These calculated values have been blurred a little, so none is exact

[approximate HSE06] c-Si, Au on Si's site next to interstitial Cr: energy lowering upon pairing, Au_Si(0) + Cr_i(+1) → Au_Si–Cr_i(+1) = 0.97 eV
[approximate HSE06] bixbyite In2O3, N on the O site: thermodynamic 0/-1 level above the valence band = 2.03 eV
[approximate HSE06] wurtzite GaN (P63mc), Al occupying one Ga site as a nearest neighbour of F on the N sublattice: binding energy (positive if they attract) (Fermi level at the conduction band's bottom) = 0.23 eV
[approximate HSE06] 4H-SiC, F atom at an interstitial site beside a Ti_Si substitution: transition level above valence band (+1/-1) = 1.24 eV
[approximate HSE06] zinc-blende InP, complex of a Cd_In substitution and N in place of one P atom: binding energy with the Fermi level at the conduction band's bottom = -0.25 eV
[approximate HSE06] monoclinic HfO2, N_O-Sn_Hf complex (remark: some electrons of N_O–Sn_Hf(-3) may be the host's own): complex binding energy for total charge -3 = -0.32 eV
[approximate HSE06] monoclinic ZrO2, nearest-neighbor pair of interstitial H and Cl on the O site: binding energy (attraction positive) for Cl_O(+1) + H_i(-1) → Cl_O–H_i(0) = 0.24 eV
[approximate HSE06] MgO (Fm-3m), mobile interstitial Au with charge -1, rock-salt: migration enthalpy (in all three dimensions) = 1.08 eV
[approximate r2SCAN] ZnSe (F-43m), interstitial In in charge state +3, zinc-blende: migration barrier (in all three dimensions) = 1.65 eV
[approximate HSE06] θ-Al2O3 (C2/m), Si_Al-V_O pair: 0/-1 thermodynamic level below the CBM = 0.93 eV
[approximate r2SCAN] α-quartz SiO2, +2 state of the Pt interstitial: long-range migration barrier (along [0 0 1]) = 0.84 eV
[approximate HSE06] zircon, ZrSiO4, first-neighbour pair formed by substitutional La on the Zr site and the N-on-O substitution: binding energy of the complex formed via La_Zr(-1) + N_O(+2) → La_Zr–N_O(+1) = 0.87 eV
[approximate HSE06] diamond-cubic Ge, interstitial H beside a missing Ge atom: energy of the 0/-1 transition above the valence band top = 0.11 eV
[approximate r2SCAN] ZrN, vacancy-assisted Pt on Zr sites (with V_Zr), rock-salt: rate-limiting migration barrier (in all three dimensions) = 2.79 eV
[approximate HSE06] tetragonal rutile SnO2, F on O's site next to a vacancy of O: neutral-state association energy = 0.18 eV
[approximate HSE06] beta-Ga2O3, 1NN complex of the Al_Ga substitutional defect with a single Ga vacancy (remark: Al_Ga–v_Ga can rearrange into a lower defect): thermodynamic charge transition level (0/-1) from the valence band = 1.66 eV